Estimates, from a fitted model

# ML-estimated elastic constant c12 [GPa]; ML-estimated mean atomic volume [Å³ per atom]
AgBi2 | 47.2 27.0
Ce3YO6 | 80 16.18
P63/mmc Li2.82Cu0.18Sb | 20.6 18.74
intermetallic Ba$_2$Nd | 9.7 51.7
intermetallic Cu$_{0.972}$Pd$_{0.028}$ | 124 11.87
neodymium tin tungsten oxide Nd$_2$SnW$_2$O$_{11}$ | 94 13.20
TaP0.7885Ge0.0415 | 120 16.08
EuTiGa2Fe12 | 80 13.54
intermetallic Ti$_{3.2}$Pt$_{0.8}$ | 114 16.31
iron silicide Fe$_5$Si$_2$ (P4$_1$2$_1$2) | 143 11.35
lead zirconium bromide Pb$_{0.05}$Zr$_{0.95}$Br$_{2.87}$ | 8.3 31.6
Zn$_3$Fe$_2$Si$_3$O$_{12}$ | 115 10.20
In7Mo3 | 73 20.7
TiMg2 | 29.0 20.6
intermetallic Ir$_{0.45}$Co$_{0.55}$ | 191 12.60
Pr0.98Er0.02As | 24.8 27.2
CaSr(SiO$_3$)$_2$ | 57 12.91
In0.1Sn2.9N4 | 138 13.06
V0.74Mo0.26O2 | 161 10.31
DyAl$_2$Bi$_{14}$W$_6$Au$_2$ | 56 24.4
Cs3HgF5 | 20.8 23.5
CN$_2$ | 38.5 8.61
barium gallium oxide BaGa$_2$O$_4$ (I4$_1$/a) | 62 15.61
F2 | 3.57 15.15